Machine-learning estimates, not calculations

Formula	Theory	Remark	Result
Ru(0001) [P63/mmc]/Sc2Si2O7(010) [C2/m] interface	surrogate r2SCAN+rVV10	this method failed a lab check: work of separation	work of separation (WoS) 1.13 J m⁻²
TaB(001) [Cmcm]/DyH2(111) [Fm-3m] interface	surrogate r2SCAN+rVV10	-	work of separation (WoS) 2.68 J m⁻²
TbZn(100) [Pm-3m]/CsF(100) [Fm-3m] interface	surrogate r2SCAN+rVV10	this method failed a lab check: work of separation	work of separation (WoS) 0.59 J m⁻²
Bi(0001)/Si2N2O(110) (sinoite type) interface	surrogate r2SCAN+rVV10	this method failed its lab check	interfacial cleavage energy 0.51 J m⁻²
LaGa2(0001) [P6/mmm]/SnWO4(010) [Pnna] interface	surrogate r2SCAN+rVV10	this method failed a lab check: work of separation	work of separation (WoS) 2.07 J m⁻²
LaPt2(111) [Fd-3m]/CaTi2O4(001) [Cmcm] interface	surrogate r2SCAN+rVV10	-	work of separation (WoS) 2.41 J m⁻²
BaSnF6(11-20) [R-3]/Ba3W2O9(11-20) [R-3c] interface	surrogate r2SCAN+rVV10	-	work of separation (WoS) 0.36 J m⁻²
NbSi2(10-10) [P6222]/Re(0001) [P63/mmc] interface	surrogate r2SCAN+rVV10	-	work of separation (WoS) 4.36 J m⁻²
TiGe2(010) [Fddd]/CuAlTe2(001) [I-42d] interface	surrogate r2SCAN+rVV10	this method failed a lab check: work of separation	work of separation (WoS) 1 J m⁻²
TiSi2(010) [Fddd]/YPd3(111) [Pm-3m] interface	surrogate r2SCAN+rVV10	-	work of separation (WoS) 3.11 J m⁻²
I4/mmm Pt2Si(100) on C2221 BaNb2O6(021)	surrogate r2SCAN+rVV10	this method failed a lab check: work of separation	work of separation (WoS) 0.74 J m⁻²
Ti3AlN(110) [Pm-3m]/LaLuO3(100) [Pnma] interface	surrogate r2SCAN+rVV10	this method failed a lab check: work of separation	work of separation (WoS) 2.39 J m⁻²